Values estimated by a neural network for real and hypothetical materials.

We ran ML-r2SCAN meta-GGA on the Sn_Zn–Zn_Sn double antisite in orthorhombic Sc$_{6}$Zn$_{5}$Sn (No. 65) (charge: 0) and found that its ΔE for site exchange of a nearby atom pair is 0.1 eV.